Formula, Symmetry, Case, Theory, Remark, Result
CoNiCuGe2, P3m1, (11-20) slab, ML-r2SCAN, -, surface energy per unit area 1.33 J m⁻²
La2Si5, P-1, -, ML-r2SCAN, -, estimated E_gap 0.00 eV
Dy2Ge2Se5, P42/mbc, -, ML-HSE06, -, hole mass 0.42 mₑ
amorphous B74Ca17Fe9 oxide, -, -, ML-r2SCAN+rVV10, a learned potential made the glass, density 2.50 g/cc
Cr(110) deposited on matlockite-type BiOCl(001), -, -, ML-r2SCAN+rVV10, this method failed a lab check, reversible work per unit area to separate the interface into two free surfaces 0.85 J m⁻²
amorphous Cu77Hf23, -, -, ML-r2SCAN, a learned potential made the glass, formation energy E_f -0.07 eV atom⁻¹
Au in the Pd matrix (T = 600 K), -, -, ML-r2SCAN, -, grain-boundary segregation free energy ΔG_seg -0.16 eV
ordered Mg0.5Cd0.5Te, P-4m2, silver replacing cadmium, "an ML model of the study of a defect (r2SCAN+rVV10, against HSE06's band edges, with one trapped carrier's self-interaction removed)", further charges may be stable, ΔH_f of the defect at E_F = E_VBM + E_g/2 in its most favorable growth limit 0.30 eV